formula & space group & case & theory & remark & result \\
\hline
amorphous ZrO$_2$-doped SnO$_2$ (9 mol% ZrO$_2$) & - & - & ML-r2SCAN+rVV10 & a learned potential made the glass & density 6.45 g/cm³ \\
rhombohedral Ra$_2$SbI(21-34) surface & R-3m, #166 & - & ML-r2SCAN+rVV10 & - & ionization potential 3.28 eV \\
Ti$_{66}$W$_{24}$Ta$_{10}$ metallic glass & - & - & ML-DFT (r2SCAN) & a learned potential made the glass & density 9.19 g/cm³ \\
tetragonal terbium phosphate & I4$_1$/amd, #141 & - & ML-DFT (r2SCAN) & - & mean electron mass 1.62 electron masses \\
tetragonal Mg$_8$Cd$_7$Si$_{16}$GeP$_{32}$ & P-4, #81 & - & ML-HSEsol & - & predicted band gap 0.73 eV \\
YPTeS3 & P-1 & - & ML-r2SCAN+rVV10 & - & bulk modulus 19.8 GPa \\
tetragonal Ag$_2$MgO$_2$ & P4$_1$2$_1$2, #92 & - & ML-hybrid DFT (HSE06) & - & electronic permittivity 5.01 \\
orthorhombic CdGa$_2$Te$_2$Se$_2$ & Amm2, #38 & - & ML-hybrid DFT (HSE06) & - & predicted band gap 1.69 eV \\
orthorhombic Ba$_6$Ni$_2$In & Immm, #71 & - & ML-DFT (r2SCAN) & - & predicted band gap 0.00 eV \\
tetragonal Ba$_2$ZrO$_4$ & I4/mmm, #139 & potassium on the barium site, in the growth that favours it most & ML-r2SCAN with HSE06 band edges & further charges may be stable & formation energy with Fermi level in mid gap -0.41 eV \\
zincospiroffite (Zn$_2$Te$_3$O$_8$) & - & (001) slab, from the bulk band edges & ML-DFT (r2SCAN) & - & ionization potential 6.20 eV \\
Ge/CdS heterostructure, coherently strained to (001)-oriented GaAs$_{0.8125}$Sb$_{0.1875}$ & - & - & ML-HSE06 + SOC & this method failed a lab check & electron barrier from the first layer into the second -0.35 eV \\
a-SnO$_2$-Nb$_2$O$_5$-ZnO (molar ratio 58.3:14.3:27.4) & - & - & ML-r2SCAN+rVV10 & a learned potential made the glass & formation energy -2.05 eV/atom \\
cubic LaNi$_4$Ge$_{12}$ & Im-3, #204 & - & ML-PBEsol + SOC & - & resistivity at 300 K 63 μΩ cm \\
K8TeO6 & P63/m & - & ML-r2SCAN and HSE06 & - & electronic permittivity 2.66 \\
fcc silver & - & isolated Ba impurity & ML-DFT (r2SCAN) & - & heat of solution from its element 1.05 eV \\
triclinic Zn$_4$Si$_5$As$_3$P$_6$ & P-1, #2 & - & ML-DFT (r2SCAN) & - & mean electron mass 0.52 electron masses \\
a-Si$_{0.79}$Al$_{0.18}$Y$_{0.03}$O$_{0.95}$N$_{0.63}$ & - & - & an ML model of a learned potential & - & density 2.78 g/cm³ \\
a-Si$_{0.54}$Ta$_{0.46}$O$_{1.73}$N$_{0.33}$ & - & - & ML-hybrid DFT (HSE06) & a learned potential made the glass & predicted gap with tail states 3.74 eV \\
trigonal Rb$_5$AcY$_3$PuSe$_{10}$ & P-3, #147 & - & ML-r2SCAN+rVV10 & - & mean electron mass 19.2 electron masses \\
trigonal Mg$_2$SnSbPS(10-10) surface & P3m1, #156 & - & ML-r2SCAN+rVV10 & - & surface energy 0.61 J/m² \\
triclinic C$_{16}$H$_4$N$_2$S$_2$F$_6$ & P-1, #2 & - & ML-r2SCAN+rVV10 & - & predicted band gap 2.19 eV \\
tetragonal BaHf$_2$Co$_4$Si$_2$(213) surface & P4/mmm, #123 & - & ML-RPBE & - & adsorption energy of N by RPBE -1.56 eV \\
CaO/4H-SiC heterojunction & - & - & ML-r2SCAN with hybrid band edges & a learned potential made the glass; this method failed a lab check & electron barrier -0.60 eV \\
Sr8HfTi7O24 & I4mm & - & ML-hybrid DFT (HSE06) & - & electronic permittivity 4.81 \\
Ni$_{59}$Ti$_{25}$Ta$_{16}$ metallic glass & - & - & ML-DFT (r2SCAN) & a learned potential made the glass & formation energy -0.24 eV/atom \\
monoclinic CaBi$_2$O$_4$(111) surface & C2/m, #12 & - & ML-r2SCAN+U & - & ionization potential 5.15 eV \\
trigonal BaZnOSe & P3m1, #156 & - & ML-DFT (r2SCAN) & - & shear modulus 22.9 GPa \\
hexagonal RbNiI$_3$ & P6$_3$/mmc, #194 & - & ML-r2SCAN+U+rVV10 & without LO-TO splitting & top optical phonon 186 cm⁻¹ \\
Sr8Si18O41(BO3)2 & P1 & - & ML-DFT (r2SCAN) & - & electronic permittivity 2.51 \\
Pb(111)/1L-HfS$_2$ & - & - & ML-r2SCAN+rVV10 & - & unrelaxed work of separation 0.48 J/m² \\
monoclinic U$_3$Ag$_3$Si & C2/m, #12 & - & ML-DFT (r2SCAN) & - & plasma frequency 1.73 eV \\